Estimates from a network trained on simulations for real and hypothetical materials

When a S antisite on the Se site ($\mathrm{S_{Se}}$) in Pb1 S1 Se3 Sr3 [Pm$\bar{3}$m] is calculated with ML-DFT-HSE06 (remark: further charges may be stable), the donor level (+1/0) above E$_v$ is 0.01 eV.
When Cl on S's site in NdCuS2 [P21/c] is calculated with ML-DFT-HSE06 (remark: further charges may be stable; 4f levels left out), the donor level (+1/0) above E$_v$ is 2.07 eV.
When a F monovacancy ($\mathrm{V_{F}}$) in Cl7 F3 Sb2 [C2] is calculated with ML-DFT-HSE06 (remark: further charges may be stable), the donor level (+1/0) above E$_v$ is 2.06 eV.
When a S antisite on the Sr site ($\mathrm{S_{Sr}}$) in S16 Sr1 Te1 Zn13 [P321] is calculated with ML-r2SCAN+rVV10 with HSE06 band edges (remark: further charges may be stable), the donor level (+1/0) above E$_v$ is 0.18 eV.
When substitutional S on the N site ($\mathrm{S_{N}}$) in Hf1 N2 Zn1 [I4$_1$/amd] is calculated with ML-r2SCAN with HSE06 band edges (remark: further charges may be stable), the donor level (+1/0) above E$_v$ is 2.14 eV.
We ran ML-DD-RSH-CAM on a Br monovacancy ($\mathrm{V_{Br}}$) in Br2 Ca3 Ge1 [Immm] (remark: further charges may be stable) and found that its donor level (+1/0) above E$_v$ is 0.80 eV.
When a Cu monovacancy ($\mathrm{V_{Cu}}$) in Cu1 F1 La1 O4 Sr2 [I4/mcm] is calculated with ML-r2SCAN with HSE06 band edges (remark: further charges may be stable), the donor level (+1/0) above E$_v$ is 0.60 eV.
We ran ML-r2SCAN with HSE06 band edges on substitutional Al on the Zn site ($\mathrm{Al_{Zn}}$) in Ga2 Ge1 N4 Zn1 [I$\bar{4}$2m] (remark: further charges may be stable) and found that its donor level (+1/0) above E$_v$ is 3.02 eV.